Compound  Space group  Case  Method  Remark  Result
film of Re(0001) on ThO<sub>2</sub>(110)  -  -  ML-r2SCAN+rVV10 with HSE06 band edges  -  electron barrier 2.77 eV
YMnFe  Imma  -  ML-r²SCAN  -  plasma frequency 2.74 eV
Co<sub>2</sub>FeAl(111) on CaMg<sub>2</sub>Bi<sub>2</sub>(10-11)  -  -  ML-r2SCAN+rVV10 with HSE06 band edges  this method failed a lab check  electron barrier 0.46 eV
SrCdSiSe<sub>4</sub>  Ama2  Se on the Si site (Se<sub>Si</sub>)  ML-r2SCAN with HSE06 band edges  further charges may be stable  transition level above valence band (0/-1) 1.82 eV
MoSi<sub>2</sub>(110)–BiOCl monolayer interface  -  -  ML-r2SCAN+rVV10 with HSE06 band edges  this method failed a lab check  electron barrier -0.45 eV
RbLaO<sub>2</sub>  Immm  -  ML-r²SCAN  -  electronic permittivity 3.50
Ag3Sn2Ge3S6  I-43m  temperature: 300  ML-r2SCAN+rVV10  -  mean lattice thermal conductivity with one isotope of each element at 300 K by the Boltzmann equation in r2SCAN 0.52 W/(m K)
TbAu2TlAs2  P63/mmc, hexagonal  -  ML-r²SCAN  -  phonon-limited resistivity at 300 K 67 μΩ cm
Zr3Sb  I-4  (110) surface  ML-r²SCAN  -  adsorption energy of H by r2SCAN -1.22 eV
SrCu<sub>2</sub>P<sub>2</sub>(215) surface  I4/mmm  -  ML-PBEsol  -  surface energy 0.71 J/m2
crystalline TiW–Al<sub>2</sub>O<sub>3</sub> interface  -  -  ML-r²SCAN  a learned potential made the glass; this method failed a lab check  effective work function 4.06 eV
interface between Ti<sub>2</sub>In<sub>5</sub> and ZnTe(001)  -  -  ML-r2SCAN with HSE06 band edges  this method failed a lab check  electron barrier 1.11 eV
KAlSi<sub>2</sub>As<sub>4</sub>  P-42c  -  ML-r²SCAN  -  formation energy -0.30 eV/atom
Cu(100)/RbPrTe<sub>2</sub>(001) [P-42<sub>1</sub>m] junction  -  -  ML-r2SCAN+rVV10  this method failed a lab check  work of separation 0.50 J/m²
Ca2La2Mg2NiPt  Fm-3m  -  ML-r²SCAN  -  predicted band gap 0.00 eV
Li<sub>6</sub>Ti<sub>3</sub>CuF<sub>19</sub>  P2<sub>1</sub>/m  -  ML-r²SCAN  -  formation energy -3.32 eV/atom
Ag<sub>4</sub>V<sub>2</sub>Te<sub>7</sub>  P-3m1  -  ML-r²SCAN  without LO-TO splitting  highest zone-center phonon frequency 227 cm-1
La2Pd  Pnma  (001) surface  ML-r²SCAN  -  work function 2.56 eV
Ti<sub>6</sub>AuAs<sub>2</sub>(21-30) surface  P-62m  -  ML-r²SCAN  -  work function 3.82 eV
AgCuZn2Au2Si2Te8  P-4  -  ML-TASK  -  predicted band gap 1.04 eV
amorphous Ni62Zr29Ti9 oxide  -  -  ML-r2SCAN+rVV10  a learned potential made the glass  density 5.48 g/cm³
MnAl<sub>2</sub>Fe<sub>3</sub>Co<sub>2</sub>  Pm  -  ML-r²SCAN  -  bulk modulus 152 GPa
Ba<sub>2</sub>Ta<sub>2</sub>O<sub>7</sub>  C2/m  -  ML-HSE06  -  electronic permittivity 2.88
TiH<sub>2</sub>(101) on NbFeSb(100)  -  -  ML-r2SCAN+rVV10 with HSE06 band edges  this method failed a lab check  electron barrier 0.42 eV